Ca3Y2Sb4 (Pnma, no. 62)
functional: ML-HSE06 with spin-orbit coupling where it matters, averaged at 300 K
direction-averaged hole mass from HSE06: 0.247 m0

ZnGa2Se4 homobilayer
functional: ML-r2SCAN+rVV10
remark: this method failed a lab check
reversible work of separation per unit interface area: 0.302 J m-2

In0.4375Al0.5Ga0.0625P/aluminum arsenide heterostructure, strained to GaAs (001)
functional: ML-HSE06 with spin–orbit coupling
remark: this method failed a lab check
valence band step from AlAs to In0.4375Al0.5Ga0.0625P: -0.22 eV

Ta10CrCo14B22 (C2/m)
functional: ML-DFT-r2SCAN
electron-phonon resistivity at 300 K: 47 μΩ cm

melt-quenched amorphous aluminum hafnium oxynitride (Hf/(Al+Hf) = 0.28, N/(N+O) = 0.5)
functional: ML-DFT-r2SCAN
remark: a learned potential made the glass
dielectric constant κ (static): 13.5

RaNb2O2F8 (P-1)
functional: ML-DFT-HSE06
ε∞: 2.62

InV3O9 (C2/c, no. 15), (110) facet
functional: ML-DFT-r2SCAN
ionization potential (IP): 8.68 eV

C14H28MnN2O12S2 (P-1, no. 2)
functional: ML-r2SCAN+rVV10
electron effective mass m*: 6.4 m0

Ag3BiO3 (Pna2_1, no. 33)
functional: ML-DFT-r2SCAN
ε∞: 6.30

sperrylite (platinum diarsenide)
functional: ML-DFT-r2SCAN
ε∞: 23.9

technetium in copper at 650 K
functional: ML-DFT-r2SCAN
GB segregation free energy: -0.30 eV

Ir3NiAg (P4/mmm, no. 123)
functional: ML-DFT-r2SCAN
formation enthalpy: 0.14 eV/atom

ZnTe/In0.875Al0.125As0.125P0.875 on InP(001)
functional: ML-HSE06 with spin–orbit coupling
remark: this method failed a lab check
valence band step from In0.875Al0.125As0.125P0.875 to ZnTe: 0.53 eV

melt-quenched amorphous Cu0.74H0.26 (1.842 g/cc)
functional: ML-r2SCAN+rVV10
remark: a learned potential made the glass
formation energy per atom: 0.21 eV/atom

CuGa2N3(NH) (P2_1/m, no. 11)
functional: ML-r2SCAN+D4
G: 44.3 GPa

Sr7NbSi2N9 (P2_1/m, no. 11), (010) facet, from the bulk band edges
functional: ML-DFT-r2SCAN
ionization potential (IP): 2.12 eV

LaGd3Co5P6Pt3 (P-3m1)
functional: ML-DFT-r2SCAN
electron-phonon resistivity at 300 K: 41.5 μΩ cm

LaMn3O6 (P31m, no. 157)
functional: ML-DFT-r2SCAN
estimated bandgap: 1.05 eV

ScTeBr homobilayer
functional: ML-r2SCAN+rVV10
remark: this method failed a lab check
reversible work of separation per unit interface area: 0.221 J m-2

Ce6ZnSi2S14 (P3), Si vacancy
functional: ML-DD-RSH-CAM
remark: further charges may be stable
trap level Et − Ev (-/0): 1.60 eV

melt-quenched amorphous Hf0.93Nb0.07O2.04
functional: ML-DFT-r2SCAN
remark: a learned potential made the glass
dielectric constant κ (static): 19.7

thorium mononitride (111)/Ge4As2Te7(0001) stack
functional: ML-r2SCAN+rVV10 with HSE06 band edges
remark: this method failed a lab check
n-type Schottky barrier: -0.01 eV

LuNbO4 (P2/c), Zn on Lu's site, in the growth that favours it most
functional: ML-r2SCAN with HSE06 band edges
remark: further charges may be stable
formation energy (EF = Eg/2): 0.81 eV

ZrGa2 on 4H-SiC(000-1)
functional: ML-r2SCAN with HSE06 band edges
remark: this method failed a lab check
n-type Schottky barrier: 1.55 eV